Surrogate-model predictions

Crystal & Method & Remark & Work of separation [J/m²] \\
\hline
L21 Co2MnAl(111) covered by TaN(10-10) [P-62m] & surrogate r2SCAN+rVV10 & - & 4.49 \\
trigonal SiO2(10-10) covered by trigonal GaPO4(10-10) & surrogate r2SCAN+rVV10 & - & 2.47 \\
Pmmn RuB2(110) on I4/mmm In(110) & surrogate r2SCAN+rVV10 & - & 1.88 \\
4H SiC(11-20) covered by tetragonal Hf2Si(101) & surrogate r2SCAN+rVV10 & this method failed a lab check: work of separation & 3.32 \\
rhombohedral InF3(10-14) covered by orthorhombic Sr2PdO3(001) & surrogate r2SCAN+rVV10 & - & 1.33 \\
orthorhombic GeSe(100) covered by monoclinic HfTe3(001) & surrogate r2SCAN+rVV10 & this method failed a lab check: work of separation & 0.37 \\
rhombohedral RbDyO2(10-14) covered by monoclinic TaS3(10-1) & surrogate r2SCAN+rVV10 & this method failed a lab check: work of separation & 0.55 \\
rhombohedral Bi2Te3(0001) covered by ZrSi2-type HfGe2(001) & surrogate r2SCAN+rVV10 & this method failed a lab check: work of separation & 0.56 \\
P63/mmc Mg(0001) on P4/mmm NbRu(111) & surrogate r2SCAN+rVV10 & - & 3.12 \\
antiperovskite K3AuO(100) covered by rhombohedral Ti2O3(01-12) & surrogate r2SCAN+rVV10 & this method failed a lab check: work of separation & 0.69 \\
orthorhombic Sr2Nb2O7(010) covered by rhombohedral RbTbSe2(11-20) & surrogate r2SCAN+rVV10 & - & 0.68 \\
antiperovskite Ti3AlN(110) covered by orthorhombic PtGe2(110) & surrogate r2SCAN+rVV10 & - & 4.42 \\
cubic Pd13Te3(111) covered by fcc Ag(111) & surrogate r2SCAN+rVV10 & - & 2.4 \\
Fm-3m PaAs(100) on R-3m Sr3V2O8(0001) & surrogate r2SCAN+rVV10 & this method failed a lab check: work of separation & 0.87 \\
hexagonal Sm(0001) covered by cubic HfN(100) & surrogate r2SCAN+rVV10 & - & 2.07 \\
tetragonal K2HgO2(001) covered by NaCl-type ThGe(100) & surrogate r2SCAN+rVV10 & this method failed a lab check: work of separation & 0.42 \\
cubic Cs2PtCl6(110) covered by cubic BaSnO3(110) & surrogate r2SCAN+rVV10 & - & 0.32 \\
orthorhombic Cd2GeAs4(100) covered by hexagonal LaCu2(0001) & surrogate r2SCAN+rVV10 & this method failed a lab check: work of separation & 1.79 \\
Os(0001) in contact with YOF(0001) & surrogate r2SCAN+rVV10 & this method failed a lab check: a work of adhesion's change between two substrates & 0.65 \\
trigonal Ag2F(01-11) covered by fcc Cu(100) & surrogate r2SCAN+rVV10 & - & 2.04 \\
Ca(111) in contact with NaTaO3(010) & surrogate r2SCAN+rVV10 & this method failed a lab check: a work of adhesion's change between two substrates & 1.07 \\
trigonal HfS2(0001) covered by L10 NbIr(101) & surrogate r2SCAN+rVV10 & this method failed a lab check: work of separation & 1.25 \\
rosiaite-type PbSb2O6(10-11) covered by orthorhombic Pd7Se4(010) & surrogate r2SCAN+rVV10 & this method failed a lab check: work of separation & 1.06 \\
cubic SnTe(100) covered by hexagonal NiSb(10-11) & surrogate r2SCAN+rVV10 & this method failed a lab check: work of separation & 1.42 \\